Estimates, from a fitted model

For each compound: ML-estimated melting point [K]; ML-estimated polycrystalline shear modulus [GPa]
RuBr2O is 696 17.8
LaAgZr2S6 is 1535 31.7
Si0.74I0.021N0.189O2 (#136) is 1010 26.7
Pb2MnF6 is 1013 24.3
Fe6Ca5Si7 is 1525 54
Dy3Se4 is 2024 35.6
Rb3LuCl6 is 1094 8.2
Ru8Sm26Sb9 is 1414 28.4
Cu0.1Ag0.9I is 715 6.6
DyK3Cl6 is 998 8.5
TiK2S3 (#36) is 1068 13.3
TaPIr is 2114 97
Ge2S7 is 618 9.3
Sc2HCl7 is 577 8.3
Ag3CeF6 is 1001 13.8
BeTl2Br4 is 558 6.0
Cs2Ge(PrS3)2 is 1387 15.3
GdTm is 1585 26.0
gallium monoxide (GaO) is 1619 38.1
Rh2PtAl is 1924 94
Nd2GeI2 (#166) is 1406 14.8
Co8Nb8CeSi15 is 1885 115
Os13Sc57 is 1678 37.7
diphosphorus trisulfide (P2S3) is 576 11.0